Values estimated by a neural network for materials that may not exist (not calculations):

## Ni₅Pd₂ (space group Ibam), (112) surface plane
ML-r2SCAN results
work function: 4.8 eV